compound & theory & remark & W$_{sep}$ [J/m2] \\
\hline
P-3m1 Ta2C(10-10) on I-42d CuGaSe2(101) & ML-r²SCAN+rVV10 & this method failed a lab check & 2.9 \\
Fm-3m NbN(100) on Fd-3m La2Hf2O7(110) & ML-r²SCAN+rVV10 & this method failed a lab check & 1.0 \\
Fm-3m LaSe(100) on I-42m Cu2CdSnTe4(001) & ML-r²SCAN+rVV10 & this method failed a lab check & 1.3 \\
InGaN$_2$(010) [wurtzite (10-10)] covered by Y$_2$GeO$_5$(110) & ML-r²SCAN+rVV10 & this method failed a lab check & 1.5 \\
BaCl$_2$(001) covered by LaGa$_2$(0001) & ML-r²SCAN+rVV10 & this method failed a lab check & 0.7 \\
NdSe$_2$(100) covered by YMg(110) & ML-r²SCAN+rVV10 & this method failed a lab check & 1.6 \\
WC(10$\bar{1}$0) covered by Ta(110) & ML-r²SCAN+rVV10 & this method failed a lab check & 6.2 \\
Na$_2$S(110) covered by Ag$_2$BaSnS$_4$(010) & ML-r²SCAN+rVV10 & this method failed a lab check & 0.6 \\
Fe$_3$Si(110) covered by AlInAs$_2$(100) [zincblende (110)] & ML-r²SCAN+rVV10 & this method failed a lab check & 2.4 \\
t-HfO$_2$(100) covered by MgAl$_2$O$_4$(110), fit 2 & ML-r²SCAN+rVV10 & this method failed a lab check & 2.4 \\
TiTe$_2$(0001) covered by Ba$_2$PCl(0001) & ML-r²SCAN+rVV10 & this method failed a lab check & 0.3 \\
Co$_2$B(110) covered by Sc$_2$O$_2$S(0001) & ML-r²SCAN+rVV10 & this method failed a lab check & 1.8 \\
Fm-3m Co2FeSi(111) on I4/mcm CuAl2(110) & ML-r²SCAN+rVV10 & this method failed a lab check & 4.4 \\
Pm-3m ZrRh3(111) on F-43m ErAuSn(110) & ML-r²SCAN+rVV10 & this method failed a lab check & 3.4 \\
IrAs$_3$(110) covered by ScPd$_3$(100) & ML-r²SCAN+rVV10 & this method failed a lab check & 2.8 \\
CuGaS$_2$(110) covered by Ti(0001) & ML-r²SCAN+rVV10 & this method failed a lab check & 3.0 \\
Ba$_2$ZrO$_4$(001) covered by RbI(110) & ML-r²SCAN+rVV10 & this method failed a lab check & 0.3 \\
Bi$_2$GeO$_5$(110) covered by rhombohedral Ga$_2$O$_3$(10$\bar{1}$1) & ML-r²SCAN+rVV10 & this method failed a lab check & 1.3 \\
SiS$_2$(010) covered by TaN(11$\bar{2}$0) (P$\bar{6}$2m) & ML-r²SCAN+rVV10 & this method failed a lab check & 0.2 \\
rhombohedral Al$_2$O$_3$(0001) covered by MgNb$_2$O$_6$(100) & ML-r²SCAN+rVV10 & this method failed a lab check & 2.7 \\
RbBr(110) covered by GdScO$_3$(001), fit 2 & ML-r²SCAN+rVV10 & this method failed a lab check & 0.5 \\
P-3m1 Ta2C(01-11) on R-3m GeSb2Te4(0001) & ML-r²SCAN+rVV10 & this method failed a lab check & 1.3 \\
K(110) covered by PdP$_2$O$_6$(010) & ML-r²SCAN+rVV10 & this method failed a lab check & 2.0 \\
SrH$_2$(001) covered by LaS(100) & ML-r²SCAN+rVV10 & this method failed a lab check & 0.7 \\